Estimated by a model fitted to DFT

C (Fd-3m, no. 227), Fe–S complex (Fe_i–S_C) by estimated HSE06 hybrid DFT → complex binding energy (S_C^0 + Fe_i^0 → (S_C-Fe_i)^0, > 0 is attractive) 2.54 eV
zinc-blende GaP (F-43m), interstitial Ga next to interstitial vanadium (V, which isn't a vacancy) by ML-estimated HSE06 hybrid DFT → complex binding energy (Fermi energy at the conduction band edge, > 0 is attractive) 1.27 eV